# A fitted model's guesses for materials that may not exist (not first-principles results)

[ML-r2SCAN with HSE06 band edges] monoclinic IrP2 (P21/c, no. 14), carbon-on-phosphorus substitution (C_P), defect formation energy minimized over growth conditions (remark: further charges may be stable): E_form (E_F at midgap) = 2.5 eV